Compound & Symmetry & System & Method & Remark & Result \\
\hline
SrAu4Al2 & I4/mmm, tetragonal & - & ML-r²SCAN & - & plasma frequency 5.40 eV \\
Ba0.5Pb0.5Hf0.5Ti0.5O3–K0.5Na0.5TaO3 heterointerface, pseudomorphic on KTaO3(001) & - & - & an ML model of a dielectric-dependent hybrid + spin-orbit coupling & this method failed a lab check & electron barrier from the first layer into the second -0.50 eV \\
zinc fluoride (ZnF2) & P4_2/mnm, tetragonal & - & ML-r²SCAN+rVV10 & - & shear modulus 37.3 GPa \\
C18H32N8Te2 & P-1 & - & ML-HSE & - & estimated band gap 3.13 eV \\
Zn5Se4Te & R3m & - & ML-r²SCAN & - & mean linear thermal expansion at 300 K 8.2 ppm/K \\
Sr3Mg4Pd4 (103) surface & Immm, orthorhombic & - & ML-r²SCAN & - & surface energy 0.76 J/m² \\
cubic GaSb(110)/cubic InSb(110) heterojunction & - & - & ML-r²SCAN+rVV10 with HSE06 band edges & - & valence offset (film less substrate) 0.14 eV \\
Sc2Ni3Ge5 (010) surface & Ibam, orthorhombic & - & ML-r²SCAN & - & surface energy 1.05 J/m² \\
Al0.375Ga0.625As–Al0.875Ga0.125As0.1875P0.8125 heterointerface, pseudomorphic on InP(001) & - & - & ML-HSE06 + spin-orbit coupling & this method failed a lab check & electron barrier from the first layer into the second -0.23 eV \\
Hg0.5Zn0.5S–In0.75Ga0.25P heterointerface, pseudomorphic on InP(110) & - & - & ML-HSE06 + spin-orbit coupling & this method failed a lab check & electron barrier from the first layer into the second 0.53 eV \\
ZnInAsS & R3m, rhombohedral & antisite Zn on the In sublattice (Zn_{In}), at the defect's most favorable μ limit & ML-r²SCAN+rVV10 with HSE06 band edges & further charges may be stable & formation energy with Fermi level in mid gap 0.14 eV \\
a-Ge44Te56 & - & - & ML-r²SCAN with HSE06's shift & a learned potential made the glass; this method failed a lab check & estimated Tauc gap 0.36 eV \\
amorphous SiO2/HfO2 gate stack with 50% Ac–50% In oxide dipole layer & - & - & ML-r²SCAN & a learned potential made the glass; this method failed a lab check; the HfO2 is largely crystalline & threshold shift -0.459 V \\
amorphous SiO2/HfO2 gate stack with 75% Be–25% P oxide dipole layer & - & - & ML-r²SCAN & a learned potential made the glass; this method failed a lab check; the HfO2 is largely crystalline & threshold shift 0.016 V \\
hexagonal Ti2GaC(0001) contact on cubic BAs(111)B & - & - & ML-r²SCAN+rVV10 with HSE06 band edges & this method failed a lab check & electron barrier 1.03 eV \\
Ta3Au2 & I4/mmm & - & ML-r²SCAN & - & phonon-limited resistivity at 300 K 24.0 μΩ cm \\
amorphous Si50N42O8 at 2.381 g/cm³ & - & - & ML-r²SCAN+rVV10 & a learned potential made the glass & formation energy -1.00 eV/atom \\
a-Zn0.5K0.28Si0.22O1.08 & - & - & ML-r²SCAN+rVV10 & a learned potential made the glass & density 3.71 g/cm³ \\
a-Si0.81Al0.19O1.905 & - & - & ML-HSE & a learned potential made the glass & estimated gap with tail states 6.12 eV \\
PbZr0.25Ti0.75O3/NaSbO3 on NdGaO3(001) & - & - & an ML model of a dielectric-dependent hybrid + spin-orbit coupling & this method failed a lab check & hole barrier from the first layer into the second 2.10 eV \\
Sr0.5Pb0.5Hf0.25Sn0.75O3–KTa0.75Nb0.25O3 heterointerface, pseudomorphic on Ca0.5Pb0.5TiO3(001) & - & - & an ML model of a dielectric-dependent hybrid + spin-orbit coupling & this method failed a lab check & hole barrier from the first layer into the second 0.94 eV \\
SrGa2GeN4 & I-42m, tetragonal & antisite Ga on the Ge sublattice (Ga_{Ge}) & ML-HSE & further charges may be stable & transition level above valence band (0/-1) 0.49 eV \\
Zr2Ga on a c-BN(001) substrate & - & - & ML-r²SCAN & - & interface energy 2.71 J/m² \\
Ag(111) on GaN(10−10) (wurtzite structure) & - & - & ML-r²SCAN+rVV10 with HSE06 band edges & - & electron barrier 1.45 eV \\